Estimates, from a fitted model

For each compound: ML-estimated energy gap [electronvolts]; ML-estimated Debye temperature Θ_D [K]; ML-estimated melting point [kelvin]; ML-estimated incompressibility [GPa]; ML-estimated volume per atom [Å³]
CuGa0.65In0.35S2 2.0 320 1400 80 19.6
AlSi3As3 1.2 380 1200 63 21
Rb3Li4Bi7O14 2.8 200 1000 31 17.7
S0.98Se0.02 2.6 180 350 10 26
TlCuAgSe3 0.65 160 780 44 25
CsPbBr0.26Cl2.74 2.9 140 810 19 35
Ba5P2Ta2O15 4.5 340 2000 80 15.4
Ge2 Mg3 O8 Rb2 5.4 420 1600 70 14.6
Sr0.9Ba0.1Br2 6.2 170 1000 26 33
Co0.2Mn0.8Te1.88 0.49 220 1100 41 26
Br6 Na2 Te1 (Fm-3m, No. 225) 2.2 140 770 16 32
Ag2 Ge1 O2 Se1 1.6 200 960 59 17.6
Cd4Sb0.8V1.2I3 1.6 130 860 26 31
Cs4 F10 O1 Pt2 2.9 160 850 22 19.5
Sb0.99Cr0.01SeI 1.6 140 710 21 31
Ga4 In1 Na1 Se8 2.5 210 1100 33 26
Al0.878In0.122P0.19Sb0.81 1.5 290 1200 60 28
Na1.4Ag0.6MgSnS4 2.4 250 1000 37 24
Al1 Be5 F17 K10 O3 8.3 370 1100 38 14.5
SrYTlTe3 1.5 170 1400 30 34
Eu4 O21 Se6 V2 2.7 310 1100 58 14.0
CdSe0.05O0.95 2.4 330 1600 140 13.4
S4 Si1 V2 1.1 420 1700 90 17.1
Fe1 O6 Se1 Sr2 2.3 430 1500 150 12.2
H2Cl3 5.3 160 180 6.1 21
Ba1.8Sr0.2NdNbO6 3.9 370 2400 130 15.6
CdCu2(PS3)2 2.4 250 1000 45 20
C0.96Sb0.04 2.1 880 1900 130 9.1
C4 Cl2 Hg1 O6 (Pnma, No. 62) 3.8 190 450 12 16.3
Mg0.75Ni0.25O (Fm-3m) 4.4 820 2700 160 9.3
BiI0.86SBr0.14 1.6 140 810 24 30
Ba0.68Sr0.32O 4.4 320 2200 79 19.8